Estimates, from a fitted model

Hi all, just a reminder that the ML-estimated c lattice parameter of EuFe3As7 (No. 167) is 14.7 ångströms.